Predictions of a model fitted to DFT for known or invented materials

## LaAlxLu1−xO3 (x = 0.5)/BaxSr1−xZrO3 (x = 0.5) interface on a (001) Ba0.5Sr0.5Zr0.75Sn0.25O3 substrate
an ML model of a dielectric-dependent hybrid+SOC results
remark: this method failed a lab check
valence band step from Ba0.5Sr0.5ZrO3 to LaAl0.5Lu0.5O3: 0.68 eV